Estimated by a model fitted to DFT

With surrogate r2SCAN+rVV10, we obtain for Pnma ZrPtGe(100) on I4/mmm Pt2Si(100) a work of separation of 3.86 J/m².
Calculations on Zr3Si(110) on Rh(110) with surrogate r2SCAN+rVV10 yield a work of separation of 5.72 J/m².